Estimated by a model fitted to DFT

zircon (ZrSiO4), complex formed by a La substitutional on Zr and a Be substitutional on Si
functional: ML-predicted HSE
pairing energy (Fermi energy at mid-gap, > 0 is attractive): -0.58 eV

zincite (zinc oxide), complex formed by a K substitutional on Zn and an Ag substitutional on Zn
functional: ML-HSE
pairing energy (Ag_{Zn}[+] + K_{Zn}[-] ⇌ (Ag_{Zn}-K_{Zn})[0], > 0 is attractive): 0.68 eV

alpha-alumina in R-3c, complex formed by a Mo substitutional on Al and a La substitutional on Al
functional: surrogate HSE
pairing energy (La_{Al}[0] + Mo_{Al}[2-] ⇌ (La_{Al}-Mo_{Al})[2-], > 0 is attractive): 0.62 eV

monoclinic InGaZnO4 (IGZO) in P2/m, complex formed by a Mg substitutional on Zn and a Ca substitutional on Ga, modeled as an ordered alloy
functional: ML-predicted HSE
pairing energy (Ca_{Ga}[-] + Mg_{Zn}[0] ⇌ (Ca_{Ga}-Mg_{Zn})[-], > 0 is attractive): -0.01 eV

diamond-cubic Ge in Fd-3m, Al on Ge's site next to interstitial C
functional: ML-estimated HSE
pairing energy (Al_{Ge}[-] + C_{i}[+] ⇌ (Al_{Ge}-C_{i})[0], > 0 is attractive): 0.9 eV

β-silicon nitride, complex formed by Mn at an interstitial site and a Mn substitutional on Si
functional: ML-HSE
pairing energy (Mn_{Si}[0] + Mn_{i}[+] ⇌ (Mn_{Si}-Mn_{i})[+], > 0 is attractive): 2.25 eV

zinc-blende gallium arsenide in F-43m, complex formed by Co at an interstitial site and C at an interstitial site
functional: ML-estimated HSE
pairing energy (neutral pair from neutral constituents, > 0 is attractive): 1.21 eV

β-gallium oxide in C2/m, complex formed by Cl at an interstitial site and a Li substitutional on Ga
functional: surrogate HSE
pairing energy (Li_{Ga}[0] + Cl_{i}[+] ⇌ (Li_{Ga}-Cl_{i})[+], > 0 is attractive): 1.72 eV

c-silicon, complex formed by a substitutional Ga atom and a substitutional Cu atom
functional: estimated HSE
pairing energy (neutral pair from neutral constituents, > 0 is attractive): 1.19 eV

sinoite (disilicon dinitride oxide), complex formed by a Se substitutional on N and a Li substitutional on Si
functional: ML-HSE
pairing energy (Li_{Si}[-] + Se_{N}[+] ⇌ (Li_{Si}-Se_{N})[0], > 0 is attractive): 2.64 eV

2H-MoS2 in P63/mmc, Mg on Mo's site next to interstitial Cu
functional: estimated HSE
pairing energy (Fermi energy at mid-gap, > 0 is attractive): 1.38 eV

anatase (titanium dioxide), complex formed by a La substitutional on Ti and an As substitutional on Ti
functional: ML-predicted HSE
pairing energy (As_{Ti}[+] + La_{Ti}[0] ⇌ (As_{Ti}-La_{Ti})[+], > 0 is attractive): 0.36 eV

bixbyite indium oxide in Ia-3, complex formed by N at an interstitial site and a Nb substitutional on In
functional: surrogate HSE
pairing energy (Nb_{In}[2+] + N_{i}[2+] ⇌ (Nb_{In}-N_{i})[4+], > 0 is attractive): -1.34 eV

B1 magnesium oxide, complex formed by a F substitutional on O and an As substitutional on Mg
functional: estimated HSE
pairing energy (Fermi energy at mid-gap, > 0 is attractive): -0.02 eV

zinc-blende SiGe, complex formed by a S substitutional on Ge and an Au substitutional on Si, modeled as an ordered alloy
functional: ML-estimated HSE
pairing energy (neutral pair from neutral constituents, > 0 is attractive): 2.35 eV

wurtzite AlN in P63mc, Zn on Al's site next to Zn on Al's site
functional: ML-predicted HSE
pairing energy (Zn_{Al}[-] + Zn_{Al}[0] ⇌ (Zn_{Al}-Zn_{Al})[-], > 0 is attractive): 0.26 eV